Neural-network predictions.

crystal & space group & case & method & specific surface energy [J/m²] \\
\hline
NaAlGe2Se2 & R3m & (10-11) surface & ML-r2SCAN+rVV10 & 0.69 \\
NbRuFeGe & F-43m, no. 216 & (100) face & ML-DFT-r2SCAN & 2.14 \\